ML-r2SCAN+rVV10 predicts that Bi3ScS6 (space group R-3) (at 300 K) has an isotopically pure lattice thermal conductivity of 1.31 W/(m K). ML-r2SCAN+U predicts that monoclinic Mn3Al2O8 (space group #12) has a predicted band gap of 1.06 eV. ML-r2SCAN with HSE06 band edges predicts that the AlGaN2 (0001)/SrVO3 interface (remark: this method failed a lab check) has an electron barrier of 1.02 eV. ML-r2SCAN+rVV10 gives tetragonal Ca8Sb4H2O (space group #139) a hole mass of 0.48 m_e. ML-r2SCAN+rVV10 with HSE06 band edges predicts that 1L-MoS2 in contact with NiAl (110) (remark: this method failed a lab check) has an electron barrier of 0.61 eV. ML-r2SCAN+rVV10 with HSE06 band edges predicts that the SiO2 (10-10) [P3221]/RbHoSe2 (10-14) [R-3m] interface (remark: 4f levels left out) has a valence offset (film less substrate) of -3.57 eV. ML-r2SCAN+rVV10 gives a-Ca0.94B0.06O1.03 (remark: a learned potential made the glass) a formation energy of -2.95 eV/atom. ML-r2SCAN predicts that monoclinic Ac3Y9Lu4Se6S18 (space group #11) has a mean electron mass of 0.64 m_e.